Approximate values from a learned model for possibly hypothetical materials (not simulated directly).

Va_Cd migration in monoclinic Cd3B3Sb3Se2S in C2/c (ion charge: 2, path: the easiest) was studied in ML-HSE06 on a learned potential's paths, where its migration barrier equals 0.75 eV.
Within ML-HSE06 with spin–orbit coupling, a GaSb/GaPSb (Sb fraction 0.5625) heterostructure grown on InAs(001) (remark: this method failed a lab check) is found to have a conduction band discontinuity ΔEc (positive if higher in GaP0.4375Sb0.5625) of -0.21 eV.
Within ML-r2SCAN+rVV10, C12H18N2O2 in C2/c is found to have a hole effective mass of 6.5 m_e.
orthorhombic BaGe2O5 in Pnma was studied in ML-r2SCAN meta-GGA, where its compression modulus equals 57 GPa.
an AlAs/GaAsP (P fraction 0.625) heterostructure grown on AlAs0.375Sb0.625(001) was studied in ML-HSE06 with spin–orbit coupling (remark: this method failed a lab check), where its valence band discontinuity ΔEv (positive if higher in AlAs) equals -0.45 eV.
Within ML-r2SCAN with HSE06 band edges, Mg on Ga's site in Ga4GeO8 in C2/m (in the growth that favours it most) (remark: further charges may be stable) is found to have a formation energy (EF = Eg/2) of 0.97 eV.
trigonal Ga4Si2As2TeSe3 in P3m1 was studied in ML-r2SCAN meta-GGA, where its predicted E_gap equals 0.90 eV.
Within ML-r2SCAN+rVV10, a-Al2O3-GeO2 (molar ratio 80.2:19.8) (remark: a learned potential made the glass) is found to have a formation energy E_f of -3.03 eV atom⁻¹.
Bi12PoO20 in I23 was studied in ML-HSE06 hybrid DFT, where its ε(0) equals 50.9.
The (001) surface of orthorhombic molybdenum zirconium oxide MoZrO in Imma was studied in an ML model of the study of adsorption in HSE06 (starting from r2SCAN's structures), where its adsorption energy E_ads of H at the HSE06 level equals -0.52 eV.
monoclinic HfZn11Cd3Fe4Pd6 in C2/m was studied in ML-r2SCAN meta-GGA, where its compression modulus equals 124 GPa.
Au(111) on Y2O3(110) (bixbyite structure) was studied in ML-r2SCAN+rVV10 with HSE06 band edges, where its Schottky barrier height for electrons equals 3.31 eV.